{"compound": "cubic cadmium selenide (110) on a cubic strontium titanate (110) substrate", "method": "ML-r2SCAN+rVV10 with HSE06 band edges", "valence band discontinuity ΔEv (positive if higher in CdSe) [eV]": 1.6}
{"compound": "Fm-3m Na2O(110) on F-43m LiAlSi(110)", "method": "ML-r2SCAN+rVV10 with HSE06 band edges", "valence band discontinuity ΔEv (positive if higher in Na2O) [eV]": -3.6}
{"compound": "tetragonal yttrium orthovanadate (100) on a cubic lithium antimonide (110) substrate", "method": "ML-r2SCAN+rVV10 with HSE06 band edges", "valence band discontinuity ΔEv (positive if higher in YVO4) [eV]": -4.3}
{"compound": "cubic cadmium sulfide (111)A on a trigonal BaMg2Sb2(0001) substrate", "method": "ML-r2SCAN+rVV10 with HSE06 band edges", "valence band discontinuity ΔEv (positive if higher in CdS) [eV]": -1.4}
{"compound": "tetragonal Ca2ZnN2(001) on a cubic silver bromide (111) substrate", "method": "ML-r2SCAN+rVV10 with HSE06 band edges", "valence band discontinuity ΔEv (positive if higher in Ca2ZnN2) [eV]": 1.4}
{"compound": "Fm-3m RbBr(100) on R-3m B(10-11)", "method": "ML-r2SCAN+rVV10 with HSE06 band edges", "valence band discontinuity ΔEv (positive if higher in RbBr) [eV]": -3.4}
{"compound": "cubic SiGe(110) on an orthorhombic lanthanum yttrium oxide (110) substrate", "method": "ML-r2SCAN+rVV10 with HSE06 band edges", "valence band discontinuity ΔEv (positive if higher in SiGe) [eV]": 3.5}
{"compound": "cubic lead telluride (111) on a rhombohedral RbSmSe2(0001) substrate", "method": "ML-r2SCAN+rVV10 with HSE06 band edges", "remark": "4f levels left out", "valence band discontinuity ΔEv (positive if higher in PbTe) [eV]": 0.8}
{"compound": "rhombohedral La4Ti3O12(01-12) on a rhombohedral alumina(01-12) substrate", "method": "ML-r2SCAN+rVV10 with HSE06 band edges", "valence band discontinuity ΔEv (positive if higher in La4Ti3O12) [eV]": 0.4}
{"compound": "Fm-3m Li2Se(111) on R3m BaTiO3(11-20)", "method": "ML-r2SCAN+rVV10 with HSE06 band edges", "valence band discontinuity ΔEv (positive if higher in Li2Se) [eV]": 2.3}
{"compound": "orthorhombic Cu2MgSiSe4(010) on a titanium dioxide (110) (P42/mnm) substrate, coincidence cell 2", "method": "ML-r2SCAN+rVV10 with HSE06 band edges", "valence band discontinuity ΔEv (positive if higher in Cu2MgSiSe4) [eV]": 2.4}
{"compound": "orthorhombic molybdenum trioxide (100) on a tetragonal AlGaAs2(100) [zincblende (110)] substrate, coincidence cell 4", "method": "ML-r2SCAN+rVV10 with HSE06 band edges", "valence band discontinuity ΔEv (positive if higher in MoO3) [eV]": -2.8}
{"compound": "rhombohedral tellurium trioxide (01-12) on a cubic calcium oxide (100) substrate", "method": "ML-r2SCAN+rVV10 with HSE06 band edges", "valence band discontinuity ΔEv (positive if higher in TeO3) [eV]": -2.2}
{"compound": "cubic SiC2N4(110) on a tetragonal AlGaAs2(001) [zincblende (100)] substrate", "method": "ML-r2SCAN+rVV10 with HSE06 band edges", "valence band discontinuity ΔEv (positive if higher in SiC2N4) [eV]": -2.4}
{"compound": "tetragonal thorium oxysulfide (001) on a tetragonal zirconium germanate (112) substrate", "method": "ML-r2SCAN+rVV10 with HSE06 band edges", "valence band discontinuity ΔEv (positive if higher in ThOS) [eV]": 2.0}
{"compound": "P-3m1 CaMg2Sb2(0001) on R-3m RbTmO2(10-14)", "method": "ML-r2SCAN+rVV10 with HSE06 band edges", "remark": "4f levels left out", "valence band discontinuity ΔEv (positive if higher in CaMg2Sb2) [eV]": 3.4}